1. TlAl4P4As (space group R3m, No. 160): ML-r2SCAN+rVV10 and r2SCAN ΣI_IR 4503 km/mol